Q: What does ML-r2SCAN+rVV10 give for non-crystalline silicon aluminum boron oxynitride (Al/(Si+Al+B) = 0.19, B/(Si+Al+B) = 0.16, N/(N+O) = 0.53) (remark: a learned potential made the glass)?
A: The formation energy is -1.87 eV/atom.

Task: estimate the ML-r2SCAN+rVV10 result for non-crystalline silicon aluminum oxynitride (Al/(Si+Al) = 0.13, N/(N+O) = 0.7) (remark: a learned potential made the glass).
Answer: formation energy -1.59 eV/atom

Task: estimate the ML-r2SCAN+rVV10 result for non-crystalline Ag0.34Ge0.31Te0.35 (remark: a learned potential made the glass).
Answer: formation energy 0.07 eV/atom

Task: estimate the ML-r2SCAN+rVV10 result for non-crystalline silicon-carbon-hydrogen (40 at.% Si, 8 at.% C and 52 at.% H, density 2.000 g/cm³) (remark: a learned potential made the glass).
Answer: formation energy 0.13 eV/atom

Task: estimate the ML-r2SCAN+rVV10 result for non-crystalline Hf0.51B0.32P0.17O1.93 (remark: a learned potential made the glass).
Answer: formation energy -3.14 eV/atom

Q: What does ML-r2SCAN+rVV10 give for amorphous Ta83Al10Ca7 oxynitride with 76% N (remark: a learned potential made the glass)?
A: The formation energy is -1.75 eV/atom.

Task: estimate the ML-r2SCAN+rVV10 result for non-crystalline silicon zirconium phosphorus calcium oxynitride (Zr/(Si+Zr+P+Ca) = 0.09, P/(Si+Zr+P+Ca) = 0.08, Ca/(Si+Zr+P+Ca) = 0.05, N/(N+O) = 0.16) (remark: a learned potential made the glass).
Answer: formation energy -2.65 eV/atom

Task: estimate the ML-r2SCAN+rVV10 result for non-crystalline Si0.42Zr0.38Ti0.2O2 (remark: a learned potential made the glass).
Answer: formation energy -3.27 eV/atom

Q: What does ML-r2SCAN give for amorphous Fe83B11Ni6 (remark: a learned potential made the glass)?
A: The formation energy is 0.07 eV/atom.

Q: What does ML-r2SCAN+rVV10 give for non-crystalline Sn0.44Zr0.28Si0.15Ga0.13O1.94 (remark: a learned potential made the glass)?
A: The formation energy is -2.47 eV/atom.

Task: estimate the ML-r2SCAN+rVV10 result for non-crystalline Sn0.65Al0.21W0.14O2.03 (remark: a learned potential made the glass).
Answer: formation energy -2.07 eV/atom

Q: What does ML-r2SCAN give for a-Y0.47Zr0.47Al0.06 (remark: a learned potential made the glass)?
A: The formation energy is 0.12 eV/atom.

Task: estimate the ML-r2SCAN+rVV10 result for non-crystalline Nb0.58Hf0.23Ti0.19O2.29 (remark: a learned potential made the glass).
Answer: formation energy -3.12 eV/atom

Task: estimate the ML-r2SCAN+rVV10 result for non-crystalline B0.39Al0.32Si0.29O1.65 (remark: a learned potential made the glass).
Answer: formation energy -2.84 eV/atom

Task: estimate the ML-r2SCAN+rVV10 result for amorphous Ge94Al6 oxide (remark: a learned potential made the glass).
Answer: formation energy -1.78 eV/atom

Q: What does ML-r2SCAN+rVV10 give for non-crystalline silicon-carbon-nitrogen-hydrogen (55 at.% Si, 21 at.% C, 11 at.% N and 13 at.% H, density 2.432 g/cm³) (remark: a learned potential made the glass)?
A: The formation energy is -0.03 eV/atom.

Q: What does ML-r2SCAN+rVV10 give for non-crystalline Ta0.11Te0.45Se0.44 (remark: a learned potential made the glass)?
A: The formation energy is -0.16 eV/atom.

Task: estimate the ML-r2SCAN result for non-crystalline Zn0.39Co0.14Si0.47 (remark: a learned potential made the glass).
Answer: formation energy 0.10 eV/atom

Task: estimate the ML-r2SCAN+rVV10 result for non-crystalline Ge0.22Te0.34S0.44 (remark: a learned potential made the glass).
Answer: formation energy -0.12 eV/atom

Q: What does ML-r2SCAN give for a-Mo0.53Fe0.39Nb0.08 (remark: a learned potential made the glass)?
A: The formation energy is 0.30 eV/atom.

Task: estimate the ML-r2SCAN+rVV10 result for non-crystalline B0.18Te0.49H0.33 (density 1.639 g/cm³) (remark: a learned potential made the glass).
Answer: formation energy 0.04 eV/atom

Task: estimate the ML-r2SCAN result for a-W0.69Bi0.18Nb0.13 (remark: a learned potential made the glass).
Answer: formation energy 0.48 eV/atom

Q: What does ML-r2SCAN+rVV10 give for non-crystalline Te0.66Bi0.26Hf0.05Si0.03O1.87 (remark: a learned potential made the glass)?
A: The formation energy is -1.36 eV/atom.

Q: What does ML-r2SCAN+rVV10 give for non-crystalline In0.82Ge0.18O1.59 (remark: a learned potential made the glass)?
A: The formation energy is -1.78 eV/atom.